{"compound": "La2CaPdO6", "space_group": "R-3", "method": "ML-r2SCAN shifted to the HSE06 gap", "optical anisotropy Δn (589 nm)": 0.07}